Learned estimates of DFT results for real and hypothetical materials:

TiSi2 on ZnO(10-10) by ML-r²SCAN with HSE06 band edges (remark: this method failed a lab check) → electron Schottky barrier -0.22 eV
ScAg/4H-SiC(000$\bar{1}$) Schottky contact by ML-r²SCAN with HSE06 band edges (remark: this method failed a lab check) → electron Schottky barrier 1.41 eV
Hf$_{5}$Sn$_{3}$/CdTe(001) Schottky contact by ML-r²SCAN with HSE06 band edges (remark: this method failed a lab check) → electron Schottky barrier 0.32 eV
NbCr$_{2}$/4H-SiC(000$\bar{1}$) Schottky contact by ML-r²SCAN with HSE06 band edges (remark: this method failed a lab check) → electron Schottky barrier 1.47 eV
Au$_{5}$Sn/GaN(0001) Schottky contact by ML-r²SCAN with HSE06 band edges (remark: this method failed a lab check) → electron Schottky barrier 0.88 eV
Pt3Zn on β-Ga2O3(-201) by ML-r²SCAN with HSE06 band edges (remark: this method failed a lab check) → electron Schottky barrier 1.04 eV
YZn/In$_{2}$AsP(001) Schottky contact by ML-r²SCAN with HSE06 band edges (remark: this method failed a lab check) → electron Schottky barrier -0.31 eV
YSn$_{3}$/AlGaN$_{2}$(0001) Schottky contact by ML-r²SCAN with HSE06 band edges (remark: this method failed a lab check) → electron Schottky barrier 1.91 eV
HfRu on Ga2AsSb(001) by ML-r²SCAN with HSE06 band edges (remark: this method failed a lab check) → electron Schottky barrier 0.07 eV
ZrMo$_{2}$/Ge(110) Schottky contact by ML-r²SCAN with HSE06 band edges (remark: this method failed a lab check) → electron Schottky barrier 0.50 eV
RhTe/Si(100) Schottky contact by ML-r²SCAN with HSE06 band edges (remark: this method failed a lab check) → electron Schottky barrier 0.57 eV
NbCr$_{2}$/SiGe(100) Schottky contact by ML-r²SCAN with HSE06 band edges (remark: this method failed a lab check) → electron Schottky barrier 0.59 eV